Machine-learning estimates, not calculations

crystal; functional; remark; W_sep [J m-2]
NdAlO3(0001) deposited on TiO2(101) (P4_2/mnm); estimated r2SCAN+rVV10; -; 1.97
Pb(100) deposited on RbO(011); estimated r2SCAN+rVV10; this method failed a lab check: work of separation; 0.37
NiSb2(101) deposited on ScPdSb(110); estimated r2SCAN+rVV10; this method failed a lab check: work of separation; 1.54
ScS(100) deposited on Rh2O3(100); estimated r2SCAN+rVV10; this method failed a lab check: work of separation; 3.09
NbIr(101) deposited on ErMg(110); estimated r2SCAN+rVV10; -; 3.34
Sc4C3(100) deposited on K2PtCl4(001); estimated r2SCAN+rVV10; -; 2.05
Be(0001) deposited on RbHoO2(0001); estimated r2SCAN+rVV10; this method failed a lab check: work of separation; 0.43
Pnma Ru4Si3(010) on P3121 GeO2(10-10); estimated r2SCAN+rVV10; this method failed a lab check: work of separation; 2.46
TiW(100) [bcc (100)] deposited on Ni3C(10-14); estimated r2SCAN+rVV10; -; 5.14
R-3m CuFeO2(01-12) on Fm-3m KI(110); estimated r2SCAN+rVV10; -; 0.38
GaAs(111)B deposited on Ag2BaSnS4(100); estimated r2SCAN+rVV10; -; 0.68
Pt3Si(110) deposited on TiAl3(001); estimated r2SCAN+rVV10; -; 4.13